Estimated by a model fitted to DFT

ML-estimated r²SCAN+rVV10 predicts that a film of AlGaAs2(001) [zincblende (100)] on cadmium fluoride (110) has a work of separation of 1.23 J/m².

ML-estimated r²SCAN+rVV10 gives a film of MgCu2(111) on barium stannate (100) (remark: this method failed a lab check: work of separation) a work of separation of 2.67 J/m².

ML-estimated r²SCAN+rVV10 predicts that Fm-3m Rb2TeCl6(100) on P3121 Se(10-10) has a work of separation of 0.17 J/m².

ML-estimated r²SCAN+rVV10 predicts that a film of platinum silicide (101) on YGa2(0001) has a work of separation of 3.22 J/m².

ML-estimated r²SCAN+rVV10 predicts that P42/mmc PtS(101) on P21/c LaVO4(001) has a work of separation of 0.71 J/m².

ML-estimated r²SCAN+rVV10 predicts that a film of scandium monogermanide (001) on RbDyS2(0001) (remark: this method failed a lab check: work of separation) has a work of separation of 0.25 J/m².

ML-estimated r²SCAN+rVV10 gives a film of tetragonal yttrium disilicide (001) on zinc gallium telluride (100) (remark: this method failed a lab check: work of separation) a work of separation of 0.4 J/m².

ML-estimated r²SCAN+rVV10 predicts that a film of Y3Ge5(001) on tantalum nitride (11-20) [P-62m] has a work of separation of 1.7 J/m².

ML-estimated r²SCAN+rVV10 gives a film of hexagonal niobium nitride (10-10) on V3S(110) a work of separation of 3.45 J/m².

ML-estimated r²SCAN+rVV10 gives a film of beryllium(10-10) on Sr2PdO3(001) (remark: this method failed a lab check: work of separation) a work of separation of 1.91 J/m².

ML-estimated r²SCAN+rVV10 predicts that P6/mmm YGa2(0001) on Fm-3m Yb(110) has a work of separation of 2.07 J/m².

ML-estimated r²SCAN+rVV10 predicts that a film of nickel(II) sulfide (11-20) on aluminum(111) has a work of separation of 2 J/m².